Machine-learning estimates, not calculations

| Crystal | Space group | Case | Method | Remark | Result |
|---|---|---|---|---|---|
| theta-Al2O3 | C2/m | Te on O's site next to a vacancy of O | estimated hybrid DFT (HSE06) | shallow levels aren't counted | charge-state transition level (0/-1) referenced to the VBM 6.36 eV |
| orthorhombic hafnium dioxide (HfO2) | Pca21 | substitutional Br on the O site complexed with substitutional La on the Hf site | ML-predicted hybrid DFT (HSE06) | shallow levels aren't counted | charge-state transition level (+2/0) referenced to the VBM 0.95 eV |
| monoclinic HZO (HfZrO4) | Pc | substitutional P on the O site complexed with substitutional Y on the Hf site, chemically ordered alloy | ML-hybrid DFT (HSE06) | shallow levels aren't counted | charge-state transition level (0/-2) referenced to the VBM 2.89 eV |
| β-Ga2O3 | C2/m | Mg on Ga's site next to Mo on Ga's site | ML-hybrid DFT (HSE06) | shallow levels aren't counted | charge-state transition level (+2/+1) referenced to the VBM 1.73 eV |
| wurtzite GaN | P63mc | Nb on Ga's site next to interstitial N | estimated hybrid DFT (HSE06) | shallow levels aren't counted | charge-state transition level (+1/0) referenced to the VBM 2.52 eV |
| m-zirconium oxide | - | Zr vacancy complexed with an interstitial N atom | surrogate hybrid DFT (HSE06) | shallow levels aren't counted | charge-state transition level (-5/-6) referenced to the VBM 4.49 eV |
| 2H-tungsten disulphide | P63/mmc | substitutional Li on the W site complexed with substitutional Ti on the W site | ML-estimated hybrid DFT (HSE06) | shallow levels aren't counted | charge-state transition level (-2/-3) referenced to the VBM 1.22 eV |
| 4H-silicon carbide | - | substitutional Be on the Si site complexed with substitutional In on the C site | surrogate hybrid DFT (HSE06) | shallow levels aren't counted | charge-state transition level (+2/+1) referenced to the VBM 0.32 eV |
| fluorite calcium fluoride | - | substitutional Be on the Ca site complexed with the F self-interstitial | ML-predicted hybrid DFT (HSE06) | shallow levels aren't counted | charge-state transition level (-1/-3) referenced to the VBM 9.21 eV |
| zinc-blende GaAs | F-43m | Mg on Ga's site next to Sr on Ga's site | ML-estimated hybrid DFT (HSE06) | shallow levels aren't counted | charge-state transition level (0/-1) referenced to the VBM 0.28 eV |
| 2H-molybdenum(IV) sulfide | - | substitutional Sc on the Mo site complexed with substitutional W on the Mo site | surrogate hybrid DFT (HSE06) | shallow levels aren't counted | charge-state transition level (-1/-2) referenced to the VBM 0.61 eV |
| hexagonal lanthanum(III) oxide | P-3m1 | substitutional Mg on the La site complexed with substitutional Re on the La site | estimated hybrid DFT (HSE06) | shallow levels aren't counted | charge-state transition level (-4/-5) referenced to the VBM 5.21 eV |
| c-silicon | - | interstitial Cl atom complexed with an interstitial Cu atom | ML-hybrid DFT (HSE06) | shallow levels aren't counted | charge-state transition level (+1/0) referenced to the VBM 0.7 eV |